# Predictions of a model fitted to DFT for real and hypothetical materials

[ML-r²SCAN+U+rVV10 on a learned potential's paths] NiF2 (space group R-3m, #166), Ni(i) diffusion, ion charge: 2, path: the easiest: migration energy = 1.43 eV
[ML-r²SCAN+rVV10] Cmm2 V2MoO8(010) on I4122 CdAs2(110) (remark: this method failed a lab check): interfacial work of separation = 0.92 J/m^2